Machine-learning estimates, not calculations

α-Ge, Bi substituting for Ge as a nearest neighbour of Mg occupying one Ge site by ML-HSE06 → neutral-state association energy 1.57 eV
MgO (Fm-3m), carbon atom occupying a magnesium site next to nitrogen replacing an oxygen atom by estimated HSE06 → binding energy (positive if they attract) (between neutral defects) 4.33 eV
bixbyite In2O3, substitutional Ta on the In sublattice next to a Li atom at an interstitial site by ML-predicted HSE06 → binding energy (positive if they attract) (Fermi level at mid-gap) -0.64 eV
monoclinic HfO2, Al_Hf substitutional defect paired with Sr at a site normally held by Hf at nearest-neighbour distance by estimated HSE06 → charge-neutral pair binding energy 1.73 eV
zinc-blende GaP (F-43m), complex of a Ge atom occupying a Ga site and a Na atom at an interstitial site by estimated HSE06 → binding energy (positive if they attract) (Fermi level at the conduction band's bottom) 0.01 eV
rhombohedral LaAlO3, single Mo atom replacing La adjacent to one Zn atom in place of a host Al atom by ML-HSE06 → energy lowering upon pairing, Mo_La(+3) + Zn_Al(+1) → Mo_La–Zn_Al(+4) 0.05 eV
silicon, 1NN complex of As substituting for Si with B occupying one Si site by ML-predicted HSE06 → binding energy for all-neutral constituents 1.51 eV
monoclinic ZrO2 (P21/c), Te_O-W_Zr complex by ML-estimated HSE06 → binding energy associated with Te_O(+6) + W_Zr(+2) → Te_O–W_Zr(+8) -1.7 eV